ML estimates for materials that may not exist (not first-principles results)

bilayer AuAlP2Se6 was studied in ML-r2SCAN+rVV10 (remark: this method failed a lab check), where its work of separation equals 0.262 J/m².
The (30-1) surface of Rb2Pa2PuTe6 [C2/m] was studied in ML-r2SCAN+rVV10, where its workfunction equals 3.39 eV.
a Ni (111) contact to 1L MoSi2N4 was studied in ML-r2SCAN+rVV10 with HSE06 band edges (remark: this method failed a lab check), where its n-SBH equals 0.23 eV.
Within ML-r2SCAN meta-GGA, Gd3Si5 on BeTe(001) is found to have an interface energy E_int of -0.08 J/m².